Estimated by a model fitted to DFT

Crystal; Theory; Remark; Work of separation [J/m²]
film of α-MoGe2(001) on hexagonal zirconium(10-10); ML-estimated r2SCAN+rVV10; -; 3.99
film of cubic LaRu2(110) on rock-salt indium monotelluride (110); ML-estimated r2SCAN+rVV10; -; 2.21
P4/nmm HfSiS(001) on Pnma SrZrO3(010); ML-estimated r2SCAN+rVV10; this method failed a lab check: work of separation; 0.79
film of xenotime terbium phosphate (100) on orthorhombic germanium selenide (100); ML-estimated r2SCAN+rVV10; -; 0.34
interface between copper(001) and orthorhombic perovskite-structured lanthanum indate (010); ML-estimated r2SCAN+rVV10; this method failed a lab check: a work of adhesion's change between two substrates; 2.13
P3121 IrGe4(0001) on P63/mmc NbSe2(0001); ML-estimated r2SCAN+rVV10; -; 1.25
film of fcc platinum(100) on hexagonal NdGa2(10-11); ML-estimated r2SCAN+rVV10; -; 4.42
film of cubic ytterbium(100) on cubic silicon(110); ML-estimated r2SCAN+rVV10; this method failed a lab check: work of separation; 2.79
Pm-3n V3Sn(110) on I4/mmm HfH2(101); ML-estimated r2SCAN+rVV10; -; 3.45
Pnnm FeSe2(001) on P42/mnm TiO2(100); ML-estimated r2SCAN+rVV10; -; 0.43
film of rock-salt sodium iodide (100) on cubic barium telluride (100); ML-estimated r2SCAN+rVV10; -; 0.23
Pm-3m Ba3SnO(110) on P-3m1 Ti2O(0001); ML-estimated r2SCAN+rVV10; -; 1.27
P63/mmc PtSb(10-10) on P63/mmc SrIn2P2(0001); ML-estimated r2SCAN+rVV10; this method failed a lab check: work of separation; 1.47
Fm-3m ScB12(111) on P6/mmm ScB2(10-11); ML-estimated r2SCAN+rVV10; -; 4.39
film of antifluorite magnesium silicide (111) on wurtz-stannite Cu2MgSiS4(010); ML-estimated r2SCAN+rVV10; -; 0.66
Pmmn CuTe(001) on P-6m2 NbN(10-10); ML-estimated r2SCAN+rVV10; -; 0.37
film of cubic scandium trialuminide (111) on cubic LuRh2(111); ML-estimated r2SCAN+rVV10; -; 4.33
film of fcc gold(100) on tetragonal CdZnTe2(100) [zincblende (110)]; ML-estimated r2SCAN+rVV10; this method failed a lab check: work of separation; 1.08
film of orthorhombic silicon disulfide (010) on tetragonal tin(IV) fluoride (001); ML-estimated r2SCAN+rVV10; -; 0.23
Pm-3m NbIr3(100) on R-3m KPrS2(10-14); ML-estimated r2SCAN+rVV10; this method failed a lab check: work of separation; 1.74
I-42m V3S(110) on Fm-3m BaTe(100); ML-estimated r2SCAN+rVV10; this method failed a lab check: work of separation; 0.87
film of B2 YAg(100) on anti-ThCr2Si2-type Gd2BiO2(103); ML-estimated r2SCAN+rVV10; -; 2.43
film of orthorhombic barium zinc fluoride (010) on tetragonal barium orthoplumbate (001); ML-estimated r2SCAN+rVV10; -; 0.78
film of AlB2-type yttrium disilicide (10-11) on ilmenite-type calcium stannate (01-12); ML-estimated r2SCAN+rVV10; this method failed a lab check: work of separation; 1.45
film of cubic lithium bromide (110) on half-Heusler NdPdBi(110); ML-estimated r2SCAN+rVV10; -; 0.61
film of L10 platinum manganese (110) on hexagonal magnesium(0001); ML-estimated r2SCAN+rVV10; -; 2.8
film of tetragonal Zr3Te(101) on tetragonal germanium dioxide (110); ML-estimated r2SCAN+rVV10; this method failed a lab check: work of separation; 2.16
film of tetragonal titanium aluminide (001) on orthorhombic palladium monosilicide (111); ML-estimated r2SCAN+rVV10; -; 4.16
film of cubic zirconium nitride (100) on orthorhombic SrSi6N8(100); ML-estimated r2SCAN+rVV10; this method failed a lab check: work of separation; 2.63
film of cubic AuZn(111) on tetragonal copper aluminum disulfide (110); ML-estimated r2SCAN+rVV10; this method failed a lab check: work of separation; 1.08
film of cubic rubidium sulfide (111) on cubic hafnium oxide (111); ML-estimated r2SCAN+rVV10; -; 0.29
film of bcc lithium(100) on rhombohedral sodium yttrium sulfide (10-14); ML-estimated r2SCAN+rVV10; this method failed a lab check: work of separation; 0.67